# ML estimates for real and hypothetical materials

Cl_O in La2O5Si (space group #15) was studied in ML-HSE06 hybrid DFT (remark: further charges may be stable), where its (0/+1) CTL above the VBM equals 5.29 eV. Within ML-r2SCAN meta-GGA, Ba2NdO6Ta (space group #148) is found to have a lattice contribution to the thermal conductivity at 300 K (directional average, single isotope per element, r2SCAN + BTE) of 1.35 W/mK. Within ML-r²SCAN+rVV10, Mn2Se3 (space group #12) is found to have a compression modulus of 49.1 GPa. Au2Ca3Ga4 (space group #12) was studied in ML-r2SCAN meta-GGA, where its unscreened plasma frequency equals 3.96 eV. The (001) surface of ZnV2O6 (space group Pnma) was studied in an ML model of the study of adsorption in HSE06 (starting from r²SCAN's structures), where its E_ads(H) from HSE06 equals -0.78 eV. Within an ML model of a dielectric-dependent hybrid + spin-orbit coupling, the β-In0.25Ga1.75O3/β-Al0.5In0.5GaO3 heterojunction on β-Al1.25Ga0.75O3(010) (remark: this method failed a lab check) is found to have a CBO (β-Al0.5In0.5GaO3 relative to β-In0.25Ga1.75O3) of 0.10 eV. HgBe4Te5 (space group I-4m2) (temperature: 300) was studied in ML-r²SCAN+rVV10, where its lattice contribution to the thermal conductivity at 300 K (directional average, single isotope per element, r2SCAN + BTE) equals 5.9 W/mK. Within ML-r²SCAN+D4, BiK2NbO6 (space group #148) is found to have an εs of 31.5.